Estimates for ideal, clean interfaces

Calculations on Cmce CoGe2(110) on P213 CoSi(111) with ML-r²SCAN+rVV10 yield a work of separation (WoS) of 3.53 J m⁻².

Calculations on fcc cobalt(100)/orthorhombic CaTi2O4(010) with ML-r²SCAN+rVV10 yield a work of separation (WoS) of 2.75 J m⁻².

With ML-r²SCAN+rVV10, we obtain for P21/c HfO2(111) on P21/c TaON(111) a work of separation (WoS) of 2.81 J m⁻².

With ML-r²SCAN+rVV10, we obtain for fcc silver(110)/tetragonal Cu2HgSiTe4(103) (remark: this method failed a lab check: work of separation) a work of separation (WoS) of 1.16 J m⁻².

With ML-r²SCAN+rVV10, we obtain for cubic indium antimonide (110)/cubic cesium lead fluoride (100) a work of separation (WoS) of 0.32 J m⁻².

With ML-r²SCAN+rVV10, we obtain for bcc niobium(100)/rhombohedral Ga3PO7(11-20) (remark: this method failed a lab check: work of separation) a work of separation (WoS) of 3.47 J m⁻².

With ML-r²SCAN+rVV10, we obtain for L12 HfIr3(100)/orthorhombic bismuth metasilicate (100) (remark: this method failed a lab check: work of separation) a work of separation (WoS) of 3.3 J m⁻².

Calculations on hexagonal AuSn(10-10)/cubic zirconium nitride (100) with ML-r²SCAN+rVV10 yield a work of separation (WoS) of 1.31 J m⁻².

With ML-r²SCAN+rVV10, we obtain for a film of Pt3Sn(111) on zirconium disilicide (001) (remark: this method has passed no lab check, and failed one on pairs that react) an interfacial cleavage energy of 3.35 J m⁻².

Calculations on Pm-3m UO3(100) on Fm-3m MgS(100) with ML-r²SCAN+rVV10 yield a work of separation (WoS) of 0.55 J m⁻².

With ML-r²SCAN+rVV10, we obtain for I-42d SiO2(101) on R-3c CaCO3(0001) a work of separation (WoS) of 2.21 J m⁻².

Calculations on tetragonal bismuth oxychloride (001)/orthorhombic barium titanate (100) with ML-r²SCAN+rVV10 yield a work of separation (WoS) of 0.59 J m⁻².

With ML-r²SCAN+rVV10, we obtain for tetragonal niobium arsenide (001)/rhombohedral barium hexafluorotitanate (10-10) (remark: this method failed a lab check: work of separation) a work of separation (WoS) of 0.88 J m⁻².

Calculations on I4/mmm NbPd3(001) on Fm-3m HgPo(110) with ML-r²SCAN+rVV10 yield a work of separation (WoS) of 2.5 J m⁻².

With ML-r²SCAN+rVV10, we obtain for P-6m2 ZrTe(10-10) on Pbam Y4C5(010) a work of separation (WoS) of 1.2 J m⁻².

Calculations on Al3Sc(111) on MgO(110) (rock salt structure) with ML-r²SCAN+rVV10 (remark: this method failed a lab check: a work of adhesion's change between two substrates) yield an interfacial cleavage energy of 1.7 J m⁻².

With ML-r²SCAN+rVV10, we obtain for hexagonal magnesium telluride (10-10)/rhombohedral Bi4Te3(10-14) a work of separation (WoS) of 0.51 J m⁻².

Calculations on cubic hafnium dodecaboride (100)/tetragonal titanium trialuminide (112) with ML-r²SCAN+rVV10 yield a work of separation (WoS) of 3.94 J m⁻².

Calculations on Sr(111) on La-ended La2SiO5(010) (X1 oxyorthosilicate structure) with ML-r²SCAN+rVV10 (remark: this method failed a lab check: a work of adhesion's change between two substrates) yield an interfacial cleavage energy of 0.76 J m⁻².

Calculations on C15 HfMo2(110)/rhombohedral RbLaS2(10-14) with ML-r²SCAN+rVV10 (remark: this method failed a lab check: work of separation) yield a work of separation (WoS) of 1.6 J m⁻².

Calculations on a film of hafnium(0001) on Ti-terminated titanium aluminum carbide 312 (0001) with ML-r²SCAN+rVV10 (remark: this method has passed no lab check, and failed one on pairs that react) yield an interfacial cleavage energy of 4.07 J m⁻².

With ML-r²SCAN+rVV10, we obtain for P42/mnm MoO2(100) on P6/mmm YSi2(10-10) a work of separation (WoS) of 1.87 J m⁻².

With ML-r²SCAN+rVV10, we obtain for orthorhombic nickel monosilicide (001)/cubic tantalum nitride (100) a work of separation (WoS) of 2.31 J m⁻².

With ML-r²SCAN+rVV10, we obtain for P4/nmm TmOI(001) on Pnma Sb2S3(100) a work of separation (WoS) of 0.19 J m⁻².

Calculations on cubic gallium arsenide (100)/trigonal MgBe2N2(0001) with ML-r²SCAN+rVV10 yield a work of separation (WoS) of 0.62 J m⁻².

With ML-r²SCAN+rVV10, we obtain for Fm-3m Ir(110) on Ia-3 AgSbF6(110) (remark: this method failed a lab check: work of separation) a work of separation (WoS) of 1.42 J m⁻².

With ML-r²SCAN+rVV10, we obtain for tetragonal dititanium nitride (110)/orthorhombic YGe(111) a work of separation (WoS) of 2.63 J m⁻².

With ML-r²SCAN+rVV10, we obtain for orthorhombic titanium monosilicide (210)/cubic AuZn(110) a work of separation (WoS) of 2.22 J m⁻².

Calculations on a film of lead(111) on tungsten dioxide (100) with ML-r²SCAN+rVV10 (remark: this method has passed no lab check, and failed one on pairs that react) yield an interfacial cleavage energy of 0.8 J m⁻².

Calculations on cubic potassium magnesium fluoride (100)/tetragonal InGaP2(001) [zincblende (100)] with ML-r²SCAN+rVV10 yield a work of separation (WoS) of 0.69 J m⁻².

Calculations on anti-ThCr2Si2-type Gd2BiO2(001)/sodalite-type tetracalcium trialuminate (100) with ML-r²SCAN+rVV10 (remark: this method failed a lab check: work of separation) yield a work of separation (WoS) of 1.91 J m⁻².

Calculations on tetragonal thallium indium ditelluride (110)/rock-salt lithium fluoride (100) with ML-r²SCAN+rVV10 yield a work of separation (WoS) of 0.12 J m⁻².